Surrogate-model predictions

At the ML-estimated DFT-r2SCAN level, C migration by the vacancy mechanism in ZnO (space group P63mc) (wurtzite, on Zn's site, paired with a vacancy of Zn, charge 0) shows a migration barrier of 2.76 eV.